{"compound": "AgScSn2", "space_group": "I4/mmm", "method": "ML-r2SCAN", "spectral reflectance R(λ) at 633 nm [%]": 65.5}
{"compound": "Ba3Ge4O21Ra6Sn2", "space_group": "C2", "system": "(101)-oriented surface", "method": "ML-r2SCAN", "half the trace of the surface stress tensor (tensile positive) [N/m]": 0.34}
{"compound": "Ba3Ga10GeO20", "space_group": "C2/m", "system": "(010)-oriented surface", "method": "ML-r2SCAN", "height of occupied surface states above the valence-band maximum (VBM) [eV]": 0.59}
{"compound": "AlIr3Re2", "space_group": "Cmmm", "method": "ML-r2SCAN", "cohesive energy of the solid [eV per atom]": 7.12}